Estimates for ideal, clean interfaces

P63/mmc NiAs(10-10) on Fd-3m Bi2Ir2O7(100) by ML-estimated r²SCAN+rVV10 => work of separation (WoS) 1.3 J/m²
rutile-structured OsO2(110) with a Li(110) overlayer by ML-estimated r²SCAN+rVV10 (remark: this method has passed no lab check, and failed one on pairs that react) => interfacial cleavage energy 2.75 J/m²
I4/mcm W5Si3(101) on Pm-3m YZn(110) by ML-estimated r²SCAN+rVV10 => work of separation (WoS) 3.47 J/m²
tetragonal Ba2ZnN2(001)/loellingite FeAs2(101) junction by ML-estimated r²SCAN+rVV10 => work of separation (WoS) 1.03 J/m²
RuAl(110) on TiO2(001) (brookite structure) by ML-estimated r²SCAN+rVV10 (remark: this method failed a lab check: a work of adhesion's change between two substrates) => interfacial cleavage energy 1.52 J/m²
tetragonal Ta2Se(001)/C49 ZrSi2(001) junction by ML-estimated r²SCAN+rVV10 => work of separation (WoS) 0.56 J/m²
orthorhombic ScSi(001)/cubic La(100) junction by ML-estimated r²SCAN+rVV10 => work of separation (WoS) 2.12 J/m²
α-Al(110)/cubic MgSe(100) junction by ML-estimated r²SCAN+rVV10 (remark: this method failed a lab check: work of separation) => work of separation (WoS) 0.51 J/m²
Cmcm BaPdS2(110) on P63/mmc MoS2(0001) by ML-estimated r²SCAN+rVV10 => work of separation (WoS) 0.41 J/m²
cubic VH2(111)/rhombohedral PtTe(0001) junction by ML-estimated r²SCAN+rVV10 => work of separation (WoS) 0.9 J/m²
cubic LaPt2(110)/tetragonal FePt(101) junction by ML-estimated r²SCAN+rVV10 => work of separation (WoS) 2.93 J/m²
MoSi2-type TaNi2(001)/rhombohedral LaCuO2(01-12) junction by ML-estimated r²SCAN+rVV10 (remark: this method failed a lab check: work of separation) => work of separation (WoS) 1.94 J/m²
CsCl-type TmTl(110)/orthorhombic V3B4(001) junction by ML-estimated r²SCAN+rVV10 => work of separation (WoS) 3.15 J/m²
tetragonal Ir3Si(110)/cubic AcH2(110) junction by ML-estimated r²SCAN+rVV10 => work of separation (WoS) 2.96 J/m²
B-terminated aluminium diboride-structured VB2(0001) with a La(111) overlayer by ML-estimated r²SCAN+rVV10 (remark: this method has passed no lab check, and failed one on pairs that react) => interfacial cleavage energy 4.12 J/m²
hexagonal La(0001)/rhombohedral Y2C(0001) junction by ML-estimated r²SCAN+rVV10 => work of separation (WoS) 1.85 J/m²
fcc Pd(111)/rock-salt InTe(110) junction by ML-estimated r²SCAN+rVV10 => work of separation (WoS) 2.27 J/m²
cubic Laves phase HfMo2(110)/cubic Cu3NbS4(110) junction by ML-estimated r²SCAN+rVV10 (remark: this method failed a lab check: work of separation) => work of separation (WoS) 3.03 J/m²
tetragonal TaAs(001)/monoclinic Pd7Se2(001) junction by ML-estimated r²SCAN+rVV10 => work of separation (WoS) 3.94 J/m²
Fm-3m Cs2GeF6(111) on Fm-3m Li2O(111) by ML-estimated r²SCAN+rVV10 => work of separation (WoS) 0.42 J/m²
β-YSF(0001)/cubic Si(111) junction by ML-estimated r²SCAN+rVV10 => work of separation (WoS) 1.11 J/m²
P6/mmm ThNi2(10-11) on Fm-3m Ag(100) by ML-estimated r²SCAN+rVV10 => work of separation (WoS) 2.19 J/m²
X1-La2SiO5(010)/tetragonal CaO2(001) junction by ML-estimated r²SCAN+rVV10 => work of separation (WoS) 0.68 J/m²
Pm-3m YAg(100) on P42/nmc HfO2(100) by ML-estimated r²SCAN+rVV10 (remark: this method failed a lab check: work of separation) => work of separation (WoS) 2.43 J/m²